# A fitted model's guesses for real and hypothetical materials

Compound, Symmetry, Case, Theory, Remark, Ionization potential [eV]
KPO2N2H4, P43212, (001) surface, ML-DFT-r2SCAN, -, 5.6
manganese gallium oxide MnGa4O8, C2/m, (001) slab, ML-DFT-r2SCAN, -, 7.3
AEL-type AlPO4(110) surface, -, -, ML-DFT-r2SCAN, -, 8.0
cesium scandium oxide CsSc3O5, R32, (10-10) slab, ML-DFT-r2SCAN, -, 4.6
magnesium aluminum iodide MgAl2I8, C2/m, (20-1) slab, ML-r2SCAN+rVV10, -, 6.5
copper beryllium iodide Cu2BeI4, I-42m, (101) slab, ML-r2SCAN+rVV10, -, 5.4
Zn4PS2Br(110) surface, Pmn21, -, ML-DFT-r2SCAN, -, 6.1
Sr2Zr7O16, R-3, (0001) surface, ML-DFT-r2SCAN, -, 6.5
W2PS4I2(001) surface, P-1, -, ML-r2SCAN+rVV10, -, 5.6
strontium manganese oxide SrMn2O4, Pca21, (010) slab, ML-DFT-r2SCAN, -, 4.2
HfZr2TiGe4O16(112) surface, P1, -, ML-r2SCAN+U+rVV10, -, 7.5
Al4GeO8(20-1) surface, C2/m, -, ML-DFT-r2SCAN, -, 8.5
YV3O9, P21/m, (001) surface, ML-DFT-r2SCAN, -, 7.9
CdInPS(10-11) surface, P3m1, -, ML-DFT-r2SCAN, -, 5.6
lithium zirconium oxide Li6Zr2O7, C2/c, (131) slab, ML-r2SCAN+rVV10, -, 5.3
Cu4Zn4NiO9, C2/m, (80-1) surface, ML-DFT-r2SCAN, -, 4.9
Bi2SeO2, R-3m, (0001) surface, ML-r2SCAN+D4, -, 5.8
rhenium technetium oxide Re2TcO6, P-31m, (10-11) slab, ML-DFT-r2SCAN, -, 5.1
Rb3Cd2I7, Cmc21, (010) surface, ML-DFT-r2SCAN, -, 5.9
Rb2FeH6, Fm-3m, (100) surface, ML-r2SCAN+rVV10, -, 3.2
potassium palladium selenide K2Pd3Se4, Fddd, (012) slab, ML-DFT-PBEsol, -, 4.3
zinc tin telluride Zn2SnTe4, Pmn21, (100) slab, ML-r2SCAN+rVV10, -, 5.2
KCa2Nb3O10, P4/mmm, (001) surface, ML-DFT-r2SCAN, -, 5.2
sodium gadolinium chloride Na2GdCl5, Pnma, (101) slab, ML-r2SCAN+rVV10, -, 7.3
Sn2GeS4(001) surface, Cm, -, ML-r2SCAN+rVV10, -, 5.3
N2S, C2, (100) surface, ML-r2SCAN+rVV10, -, 6.6
HoSeBr(114) surface, Pmmn, -, ML-r2SCAN+D4, 4f levels left out, 6.3
LiPS2, P-3m1, (10-11) surface, ML-r2SCAN+rVV10, -, 5.3
CaMg7Cd4Hg4Se16(112) surface, P-4m2, -, ML-r2SCAN+rVV10, -, 6.0
MgN2C2(100) surface, Pnnm, -, ML-DFT-r2SCAN, -, 7.2
Cs2NaDyHF5(110) surface, I4mm, -, ML-DFT-r2SCAN, 4f levels left out, 5.0
zirconium tin oxide ZrSnO4, I41/a, (101) slab, ML-r2SCAN+rVV10, -, 6.8